Surrogate-model predictions

{"compound": "O-terminated delafossite-structured PtCoO2(0001) covered by Zn(0001)", "method": "ML-r2SCAN+rVV10", "remark": "this method has passed no lab check, and failed one on pairs that react", "W_sep [J/m²]": 2.69}
{"compound": "tetragonal LaOBr(001)/cubic PbTe(100) junction", "method": "ML-r2SCAN+rVV10", "W_sep [J/m²]": 0.23}
{"compound": "P21/c MoO2(10-1) on P63/mmc Dy(10-10)", "method": "ML-r2SCAN+rVV10", "W_sep [J/m²]": 3.82}
{"compound": "Pnma PdGe(101) on Pm-3m SrMg(100)", "method": "ML-r2SCAN+rVV10", "W_sep [J/m²]": 2.21}